Surrogate-model predictions

| Compound | Space group | System | Functional | Remark | Result |
|---|---|---|---|---|---|
| zinc-blende GaAs | - | migration of the Fe interstitial, doubly positive | estimated r²SCAN | - | migration barrier 0.57 eV |
| α-quartz SiO2 | - | As–Se complex (As_{O}–Se_{O}) | ML-predicted HSE | - | Eb (isolated defects minus complex) for Fermi level at the valence band maximum 0.54 eV |
| monoclinic ZrO2 | - | migration of the Mn interstitial, net charge +4 | estimated r²SCAN | - | migration barrier 2.59 eV |
| bixbyite Sc2O3 | - | migration of the vanadium interstitial, triply positive | estimated r²SCAN | - | migration barrier 1.87 eV |
| wurtzite AlN | P63mc | Li on Al's site next to interstitial Be | estimated HSE | - | Eb (isolated defects minus complex) for Fermi level at the valence band maximum 1.21 eV |
| anatase TiO2 | - | migration of the H interstitial, singly negative | ML-estimated r²SCAN | - | migration barrier 0.72 eV |
| Y2O3 | Ia-3 | B migration by the vacancy mechanism, bixbyite, on Y's site, paired with a vacancy of Y, charge -3 | estimated r²SCAN | - | migration barrier 2.15 eV |
| C | Fd-3m | Ag on C's site next to Sn on C's site | estimated HSE | - | Eb (isolated defects minus complex) for neutral defects 3.14 eV |
| wurtzite GaN | - | migration of the Cu interstitial, doubly positive | estimated r²SCAN | - | migration barrier 0.83 eV |
| α-Al2O3 | R-3c, rhombohedral | Li–Ni complex (Li_{Al}–Ni_{i}) | ML-estimated HSE | - | Eb (isolated defects minus complex) for Fermi level at the valence band maximum 1.01 eV |
| tetragonal TiSrO3 | - | Al–Mg complex (Al_{Ti}–Mg_{Ti}) | ML-predicted HSE | shallow levels aren't counted | ε(-1/-3) − Ev 0.9 eV |
| monoclinic HfO2 | P2_1/c, monoclinic | Li–S complex (Li_{Hf}–S_{O}) | ML-estimated HSE | shallow levels aren't counted | ε(+1/-1) − Ev 2.61 eV |